Machine-learning estimates, not calculations

formula & space group & case & functional & remark & result \\
\hline
wurtzite ZnO & - & nearest-neighbor pair of interstitial fluorine and a gallium atom occupying a zinc site & ML-predicted HSE06 & shallow levels aren't counted & transition level above valence band (+1/0) 0.03 eV \\
cubic GaAs & - & 1NN complex of Ga on the As sublattice with W on the Ga sublattice & surrogate HSE06 & shallow levels aren't counted & +1/0 level, VBM-referenced 0.82 eV \\
3C-SiC & F-43m & beryllium at a silicon site paired with scandium substituting for carbon & estimated HSE06 & shallow levels aren't counted & ε(0/-1) above the valence band maximum 1.49 eV \\
rutile GeO2 & P42/mnm & B on Ge's site next to interstitial F & ML-estimated HSE06 & shallow levels aren't counted & ε(0/-1) − E_V 1.36 eV \\
cubic diamond (C) & - & Ni at an interstitial site paired with interstitial Cr at nearest-neighbour distance & surrogate HSE06 & shallow levels aren't counted & transition level above valence band (+1/0) 3.14 eV \\
monoclinic Ga2O3 & - & first-neighbour pair formed by one Ca atom in place of a host Ga atom and the Ba_Ga substitutional defect & surrogate HSE06 & shallow levels aren't counted & transition level for -1/-2 relative to the VBM 1.79 eV \\
h-BN & - & complex of an extra Na atom between lattice sites and the S_N substitutional defect at nearest-neighbour separation & ML-HSE06 & shallow levels aren't counted & transition level above valence band (+2/+1) 3.22 eV \\
tetragonal SrTiO3 & - & interstitial C next to interstitial Na & ML-predicted HSE06 & shallow levels aren't counted & thermodynamic +3/+2 level above the valence band 2.36 eV \\
α-Al2O3 & - & Cl on O's site next to Fe on Al's site & ML-estimated HSE06 & shallow levels aren't counted & thermodynamic charge transition level (-1/-2) from the valence band 7.99 eV \\
polar orthorhombic HfO2 & - & Si_O-Sr_Hf pair & ML-HSE06 & shallow levels aren't counted & ε(-2/-3) referenced to the valence band edge 3.94 eV \\
wurtzite GaN & - & Sr_Ga-V_Ga complex & ML-predicted HSE06 & shallow levels aren't counted & transition level for +1/0 relative to the VBM 0.93 eV \\
Si2N2O & Cmc21 & complex of the Hf_Si substitutional defect and substitutional Ga on the Si site at nearest-neighbour separation & estimated HSE06 & shallow levels aren't counted & ε(0/-1) − E_V 1.02 eV \\
zinc-blende InP & F-43m & B_In substitution next to C on the P site & surrogate HSE06 & shallow levels aren't counted & transition level for +2/-1 relative to the VBM 0.04 eV \\
monoclinic ZrO2 & P21/c & Li on Zr's site next to interstitial Mn & ML-predicted HSE06 & shallow levels aren't counted & E(+3/+2) − E_VBM 0.81 eV \\
alpha-quartz SiO2 & - & nearest-neighbour pair of an interstitial C atom and Sn occupying one Si site & ML-HSE06 & shallow levels aren't counted & ε(0/-1) referenced to the valence band edge 5.18 eV \\
bulk 2H-WS2 & - & Mg_W substitutional defect and a single F atom replacing S on neighbouring sites & ML-HSE06 & shallow levels aren't counted & position of the -1/-2 level above the VBM 0.84 eV \\